Machine-learning estimates, not calculations

crystal, space group, system, functional, result
rhombohedral LaAlO3, -, one Sn atom in place of a host La atom next to C substituting for O, ML-estimated HSE06, defect-pair binding energy for C_O(-2) + Sn_La(-1) → C_O–Sn_La(-3) 0.38 eV
wurtzite ZnO, -, +3 state of Br_O bound to a nearest-neighbour O vacancy, ML-estimated r2SCAN, migration barrier 1.63 eV
ZrO2, P42/nmc, "-6 state of the Sr_Zr–V_Zr complex, tetragonal", ML-r2SCAN, migration barrier 3.03 eV
zinc-blende GaAs, F-43m, Al on Ga's site next to Mg on Ga's site, surrogate HSE06, binding energy for Al_Ga(0) + Mg_Ga(-1) → Al_Ga–Mg_Ga(-1) -0.01 eV
zinc-blende ZnSe, -, complex of a calcium atom occupying a zinc site and a chromium interstitial, ML-HSE06, pair binding energy for a Fermi level at mid-gap 0.19 eV
hcp Ru, -, As_Ru with a neighbouring V_Ru, ML-r2SCAN, migration barrier 1.96 eV
wurtzite GaN, -, nearest-neighbor pair of a Zr atom occupying a Ga site and Sn replacing a Ga atom, surrogate HSE06, binding energy of the pair in charge state +1 -0.31 eV
WSe2, P63/mmc, "Ti interstitial in the 0 charge state, bulk 2H", ML-estimated HSE06, hopping barrier for long-range diffusion 1.35 eV
germanium, -, Br on Ge's site next to Zn on Ge's site, ML-predicted HSE06, binding energy for Br_Ge(+3) + Zn_Ge(-2) → Br_Ge–Zn_Ge(+1) 2.15 eV
La2O3, P-3m1, "As migration by the interstitial mechanism, hexagonal, charge +5", estimated HSE06, long-range migration barrier 1.88 eV
"Hf0.5Zr0.5O2 in hafnia's polar orthorhombic form, with Hf and Zr in alternate (001) planes", -, Ge occupying one Zr site immediately neighbouring one La atom in place of a host Zr atom, surrogate HSE06, E_B (neutral) 0.67 eV
monoclinic Ga2O3, -, Fe_Ga-P_O pair, ML-estimated HSE06, neutral binding energy 0.36 eV
bulk hexagonal BN, -, O_i defect in the first coordination shell of the Ta_B substitutional defect, ML-HSE06, binding energy for all-neutral constituents 3.7 eV
wurtzite AlN, -, nearest-neighbor pair of Sn in place of one Al atom and Cl on the N site, ML-estimated HSE06, pair binding energy for a Fermi level at the valence band's top -1.44 eV
silicon, -, manganese atom at an interstitial site paired with a manganese atom at an interstitial site, ML-HSE06, "binding energy, neutral complex from neutral partners 1.13 eV"
MgO, Fm-3m, P on the O sublattice adjacent to the O vacancy, ML-predicted HSE06, binding energy (positive if they attract) (P_O(0) + v_O(+1) → P_O–v_O(+1)) 1.49 eV